# Values estimated by a neural network for known or invented materials

At the ML-r2SCAN+U level, CaWSbO6 (C2/c) shows a vibrational Helmholtz free energy at 100 K of 65.7 meV atom⁻¹. According to ML-r2SCAN, MnZrS₃ (C2/m) has a vibrational Helmholtz free energy at 100 K of 32.7 meV atom⁻¹.